Within ML-r²SCAN+U+rVV10, a (010)-oriented orthorhombic Co3BiF10 surface (Pccn) (from the bulk band edges) is found to have an IP of 7.46 eV.